Estimates, from a fitted model

Columns: ML-estimated band gap energy [electron volts]; ML-estimated thermal conductivity [W/(cm K)]; ML-estimated Debye characteristic temperature [kelvins]; ML-estimated formation enthalpy [eV/atom]; ML-estimated average atomic volume [Å³]
Ta2S9: 1.23, 0.0326, 190, -0.65, 22.3
Zr0.5Pb1.5Au4O9F2: 1.93, 0.0251, 232, -0.88, 13.92
Mg0.7Cd1.3Si: 0.55, 0.052, 323, -0.07, 21.2
CdNa2Te4Sn: 1.11, 0.0057, 144, -0.62, 31.3
Sn3AsSe4Br: 1.42, 0.0078, 172, -0.43, 27.8
Mn3Se3SO8: 3.89, 0.0187, 316, -1.44, 14.95
monoclinic CsYSiS4 (No. 4): 3.76, 0.0108, 224, -1.69, 26.7
Cs0.08Rb1.92H4Pd: 3.61, 0.0172, 169, -0.32, 21.2